{"formula": "K2O11Sb4", "sg": "C2/m", "xc": "ML-HSE06 hybrid DFT", "estimated least direct gap [eV]": 3.98}
{"formula": "AsPtSe4", "sg": "P2/m", "xc": "ML-r2SCAN+rVV10", "transverse sound speed [km/s]": 1.72}